About these data: all values are estimated by a machine-learned model of the named method and are neither calculated nor measured. Some random noise has been added.

Going by ML-r2SCAN+rVV10, the relaxed work of separation for an overlayer of Ag(001) on Ti-ended Mn5Si3-type Ti5Si3(0001) with a sheet density of 6.3e14 O atoms per cm² at the buried interface (remark: this method has passed no lab check, and failed one on pairs that react) should be 0.86 J/m².
With the ML-HSE06 functional, the pairwise binding energy for fluorite CaF2 containing a single Be atom replacing Ca and an empty F lattice site as nearest neighbours (remark: all defects neutral) works out to 0.80 eV.
The ML-HSE06 result for the binding energy (energy released when two neutral defects form a neutral pair) of an adsorbed Li atom with an adsorbed B atom as its nearest neighbour in monolayer MoSe2 is about 1.24 eV.
In this work, the relaxed separation energy per unit area for Au(111) deposited over 9.6e14 F atoms per square centimetre on rock salt-type NaF(001) (remark: this method failed a lab check: a work of adhesion's change between two substrates) at the ML-r2SCAN+rVV10 level is about 0.5 J/m².
With exchange and correlation described by ML-HSE06, the defect-pair binding energy (all species neutral, positive for attraction) for an extra Co atom between lattice sites and substitutional Sn on the Si site in adjacent positions in the SiGe, ordered as zinc blende (the real alloy is random) lattice is about 0.2 eV.
Next is a single Na interstitial sitting between the Ru film and the SiGe(001) surface (remark: an idealized interface), where ML-r2SCAN puts the dopant segregation energy (positive if the dopant prefers the semiconductor interior to every interface site) at -1.23 eV.
